P21/c As2Se3(010) on Ia-3 Gd2O3(110) by ML-r2SCAN+rVV10 with HSE06 band edges (remark: 4f levels left out) -> valence band offset (As2Se3 relative to Gd2O3) 1.24 eV
ordered Ga1.75Al0.25O3 (space group P-1), vanadium substitutional on gallium by ML-hybrid DFT (HSE06) (remark: further charges may be stable) -> ε(0/-1) − Ev 4.40 eV
Cl6 Mn1 Rb2 Sr1 (space group I4/mmm) by ML-r2SCAN+U+rVV10 -> electron effective mass m* 2.48 m_e
Pd1 Sc4 Zn3(1 0 4) slab (space group P4/mmm) by an ML model of the study of adsorption in HSE06 (starting from r2SCAN's structures) -> hybrid-DFT (HSE06) adsorption energy for *S -3.23 eV
P-3m1 HfTe2(0001)/Pnma Ca2Si(001) by ML-r2SCAN+rVV10 with HSE06 band edges (remark: this method failed a lab check) -> electron Schottky barrier 0.70 eV
As4 Ba3 Mo2 (space group C2/c) by ML-HSEsol -> optical dielectric constant 13.0
As6 Au2 Ca4 Sr3(0 1 0) slab (space group P2/m) by ML-DFT (r2SCAN) -> surface energy σ 0.80 J/m²
Co1 O6 Si2 Sr1(0 0 1) slab (space group C2/c), from the bulk band edges by ML-hybrid DFT (HSE06) -> IP 6.23 eV